Surrogate-model predictions

Task: estimate the ML-estimated r²SCAN+rVV10 result for C2/m Pt3Si(11-1)/P63/mmc MoSe2(0001) (remark: this method failed a lab check: work of separation).
Answer: work of separation W_sep 1.19 J/m²

Q: What does ML-estimated r²SCAN+rVV10 give for Fddd Ag2SO4(011) on Pm-3m KZnF3(110)?
A: The work of separation W_sep is 0.75 J/m².

Task: estimate the ML-estimated r²SCAN+rVV10 result for Fm-3m Ir(110) on P63mc Ru7B3(10-10).
Answer: work of separation W_sep 5.19 J/m²

Task: estimate the ML-estimated r²SCAN+rVV10 result for P-3m1 Sb2Te(0001) on Fm-3m K2Te(111) (remark: this method failed a lab check: work of separation).
Answer: work of separation W_sep 0.21 J/m²

Q: What does ML-estimated r²SCAN+rVV10 give for Pm-3m TbMg(100)/C2/m AlNbO4(20-1) (remark: this method failed a lab check: work of separation)?
A: The work of separation W_sep is 2.46 J/m².

Q: What does ML-estimated r²SCAN+rVV10 give for F-43m CdS(111)A/R-3m RbHoSe2(0001)?
A: The work of separation W_sep is 0.3 J/m².

Q: What does ML-estimated r²SCAN+rVV10 give for Fm-3m CaSe(100)/R-3c TeO3(10-11)?
A: The work of separation W_sep is 1.55 J/m².

Q: What does ML-estimated r²SCAN+rVV10 give for Fm-3m La(111)/R-3m Sb(0001)?
A: The work of separation W_sep is 1.39 J/m².